These calculated values have been blurred a little, so none is exact.

Approximate DFT-r2SCAN (+2/+1) thermodynamic transition level above the valence band edge for a nitrogen substitutional on oxygen paired with a titanium substitutional on gallium in monoclinic gallium oxide: about 0.66 eV.
For the (-2/-3) thermodynamic transition level above the valence band edge of a magnesium substitutional on silicon paired with a magnesium substitutional on silicon in β-silicon nitride, approximate DFT-HSE06 yields 2.33 eV.
The approximate DFT-r2SCAN (+1/0) thermodynamic transition level above the valence band edge for a boron substitutional on gallium paired with gallium on the arsenic site in ZB gallium arsenide (remark: B_Ga–Ga_As can rearrange into a lower defect) is about 0.02 eV.
What does approximate DFT-HSE06 give for the (+2/+1) thermodynamic transition level above the valence band edge of a chlorine substitutional on oxygen paired with a fluorine substitutional on oxygen in monoclinic zirconia? 5.00 eV.
Within approximate DFT-HSE06, the (+3/+2) thermodynamic transition level above the valence band edge for an aluminum substitutional on hafnium paired with a nitrogen substitutional on oxygen in baddeleyite-type hafnium oxide comes to 1.2 eV.
The approximate DFT-HSE06 result for the (+2/+1) thermodynamic transition level above the valence band edge of a fluorine substitutional on oxygen paired with a zirconium monovacancy in tetragonal ZrSiO4 (zirconium silicate) (I41/amd) (remark: the host may rearrange around F_O–v_Zr(+2); a lower state of F_O–v_Zr(+2) may be missing; the host may rearrange around F_O–v_Zr(+1)) is 1.39 eV.
We report the approximate PBE0 (+1/0) thermodynamic transition level above the valence band edge for a carbon substitutional on silicon paired with a hafnium substitutional on silicon in quartz (silica) (P3221) (remark: C_Si–Hf_Si can rearrange into a lower defect) as 1.4 eV.
Result for a boron substitutional on silicon paired with a titanium substitutional on hafnium in hafnon (hafnium silicate) (remark: the host may rearrange around B_Si–Ti_Hf(+1); the host may rearrange around B_Si–Ti_Hf(+2)), approximate PBE0 level, (+2/+1) thermodynamic transition level above the valence band edge: 0.80 eV.
The (-2/-3) thermodynamic transition level above the valence band edge for a silicon monovacancy paired with hydrogen in an interstitial position in 4H-silicon carbide (remark: v_Si–H_i can rearrange into a lower defect), according to approximate DFT-r2SCAN, is about 2.14 eV.
For reference, the approximate DFT-r2SCAN (0/-1) thermodynamic transition level above the valence band edge for Nb on Zr's site next to a vacancy of O in monoclinic ZrO2 (P21/c) is 4.08 eV.
The value we adopt for the approximate PBE0 (+1/0) thermodynamic transition level above the valence band edge of a calcium substitutional on gallium paired with a zirconium substitutional on gallium in monoclinic gallium oxide is 0.9 eV.
The predicted (+2/0) thermodynamic transition level above the valence band edge for a chlorine substitutional on sulfur paired with hydrogen in an interstitial position in sphalerite (zinc sulfide) (remark: Cl_S–H_i(+2) is lower with its parts further apart), using approximate DFT-r2SCAN, is about 0.86 eV.
